# Properties predicted by machine learning for known or invented materials (not first-principles results)

At the ML-HSE06 hybrid DFT level, Cd2 Si1 Te4 (I-4) shows a predicted E_gap of 1.86 eV.

According to ML-HSE06 hybrid DFT, Cs1 Fr1 K3 O6 Pu1 (P1) has a predicted E_gap of 3.42 eV.

According to ML-G0W0 with spin-orbit coupling, Ac1 C2 Dy6 I13 (Pmc21) (remark: 4f levels left out) has a predicted E_gap of 2.46 eV.

According to ML-HSE06 hybrid DFT, KYb(GeO3)2 (C2/c) has a predicted E_gap of 4.91 eV.

At the ML-HSE06 hybrid DFT level, Al2 Bi1 Ga1 O6 (R3) shows a predicted E_gap of 4.51 eV.

At the ML-GW (G0W0@r2SCAN) level, K3 O3 Sc1 (P2/c) shows a predicted E_gap of 5.21 eV.

According to ML-HSE06 hybrid DFT, As4 Bi6 Ca1 O20 (P-1) has a predicted E_gap of 4.79 eV.

At the ML-HSE06 hybrid DFT level, InSbSe3 (C2/m) shows a predicted E_gap of 0.96 eV.

According to ML-DD-r2SCANH with spin-orbit coupling, Rb3Si2H13IrRu (Fm-3m) has a predicted E_gap of 3.32 eV.

At the ML-HSE06 hybrid DFT level, Cu1 Mn4 O10 Pd1 Rb1 (R-3m) shows a predicted E_gap of 1.15 eV.

At the ML-HSE06 hybrid DFT level, F7 Pb1 Rb3 (P4/mbm) shows a predicted E_gap of 4.55 eV.

At the ML-HSE06 hybrid DFT level, Ba3 In2 O7 Ru1 (P-4m2) shows a predicted E_gap of 0.99 eV.